Surrogate-model predictions

Calculations on Be on La's site next to P on O's site in rhombohedral LaAlO3 [R-3c] with estimated HSE06 (remark: shallow levels aren't counted) yield a transition level above valence band (+4/+2) of 1.8 eV.
With surrogate HSE06, we obtain for N at an interstitial site complexed with Zr on the Si site in quartz (O<sub>2</sub>Si) [P3<sub>2</sub>21] (remark: shallow levels aren't counted) a transition level above valence band (+2/+1) of 0.81 eV.
With surrogate HSE06, we obtain for an O self-interstitial complexed with P on the La site in hexagonal La<sub>2</sub>O<sub>3</sub> [P-3m1] (remark: shallow levels aren't counted) a transition level above valence band (+2/0) of 1.57 eV.
With ML-HSE06, we obtain for Zr on the Si site complexed with O on the C site in 3C-CSi [F-43m] (remark: shallow levels aren't counted) a transition level above valence band (+1/0) of 1.96 eV.
With ML-predicted HSE06, we obtain for Be at an interstitial site complexed with As on the Si site in beta-N<sub>4</sub>Si<sub>3</sub> [P6<sub>3</sub>/m] (remark: shallow levels aren't counted) a transition level above valence band (+1/0) of 3.6 eV.
With ML-estimated HSE06, we obtain for Ge on the Ga site complexed with Cl on the P site in 3C-GaP (remark: shallow levels aren't counted) a transition level above valence band (+2/+1) of 0.81 eV.
Calculations on Pd on Si's site next to Sc on Si's site in diamond cubic Si [Fd-3m] with estimated HSE06 (remark: shallow levels aren't counted) yield a transition level above valence band (+1/0) of 0.51 eV.
Calculations on F at an interstitial site complexed with Cu at an interstitial site in sinoite (N<sub>2</sub>OSi<sub>2</sub>) with estimated HSE06 (remark: shallow levels aren't counted) yield a transition level above valence band (+1/0) of 1.38 eV.
With ML-HSE06, we obtain for In on Hf's site next to La on Hf's site in monoclinic HfO2 [P21/c] (remark: shallow levels aren't counted) a transition level above valence band (0/-2) of 1.31 eV.
Calculations on a Si substitutional complexed with a N substitutional in diamond (C) with ML-HSE06 (remark: shallow levels aren't counted) yield a transition level above valence band (+1/0) of 3.58 eV.
With estimated HSE06, we obtain for Mn at an interstitial site complexed with Li on the Ga site in alpha-GaN (remark: shallow levels aren't counted) a transition level above valence band (+2/+1) of 0.39 eV.
With ML-predicted HSE06, we obtain for Cu at an interstitial site complexed with F on the O site in wurtzite BeO [P6<sub>3</sub>mc] (remark: shallow levels aren't counted) a transition level above valence band (0/-2) of 8 eV.